Machine-learning estimates, not calculations

ZrS (001)/ThOS (001); ML-r²SCAN+rVV10 (remark: this method failed a lab check: work of separation); work of separation 0.49 J/m^2
Pd5B2 (100)/YbHg (110); ML-r²SCAN+rVV10; work of separation 3.34 J/m^2
ZrN (100)/Os (0001); ML-r²SCAN+rVV10; work of separation 3.15 J/m^2
TiC (100)/TlInSe2 (211); ML-r²SCAN+rVV10 (remark: this method failed a lab check: work of separation); work of separation 0.6 J/m^2
I4/mcm Nb5Si3(100) on Fm-3m Pt(100); ML-r²SCAN+rVV10; work of separation 5.67 J/m^2
Na (111)/PbS (100); ML-r²SCAN+rVV10 (remark: this method failed a lab check: work of separation); work of separation 0.54 J/m^2
W2B (101)/AlSb (110); ML-r²SCAN+rVV10 (remark: this method failed a lab check: work of separation); work of separation 2.6 J/m^2
cubic GeTe (100)/Mg3NF3 (100); ML-r²SCAN+rVV10; work of separation 0.8 J/m^2
Nb3Si (100)/Ti2AlN (0001); ML-r²SCAN+rVV10; work of separation 4.13 J/m^2
ZrB2 (11-20)/Pt (111); ML-r²SCAN+rVV10; work of separation 5.25 J/m^2
film of Ba (110) on Co2Si-type Ni2Si (101); ML-r²SCAN+rVV10 (remark: this method has passed no lab check, and failed one on pairs that react); work of separation 2.19 J/m^2
Cu2SnTe3 (010)/PbSe (110); ML-r²SCAN+rVV10 (remark: this method failed a lab check: work of separation); work of separation 0.71 J/m^2
Fm-3m Rb2TeCl6(111) on R-3m GaGeTe(0001); ML-r²SCAN+rVV10; work of separation 0.23 J/m^2
MgPd (110)/Sb2Te3 (0001); ML-r²SCAN+rVV10 (remark: this method failed a lab check: work of separation); work of separation 0.98 J/m^2
film of Rh (001) on TiAl-terminated antiperovskite-type Ti3AlC (001); ML-r²SCAN+rVV10 (remark: this method has passed no lab check, and failed one on pairs that react); work of separation 5.11 J/m^2
Pt2Si (112)/RuAl (111); ML-r²SCAN+rVV10; work of separation 4.08 J/m^2